compound; space group; functional; ΔEf [eV per atom]
Co5Ga7; I4mm, #107; ML-r²SCAN; -0.15
C13H14O2; P2_1, #4; ML-r²SCAN+rVV10; -0.15
Nb3SnC; Cmcm, #63; ML-r²SCAN; -0.41
Sr2MnPt7P3; I-4m2, #119; ML-r²SCAN; -0.93
Mg4TiSi2SnPbO2; P1, #1; ML-r²SCAN+U+rVV10; -1.10
Nd5Zr16N12; Pmma, #51; ML-r²SCAN; -1.41
RaTaO3; Pmmm; ML-r²SCAN+U; -3.08
Cu3Au3Sn4Si6P12; R3m, #160; ML-HSE06; -0.18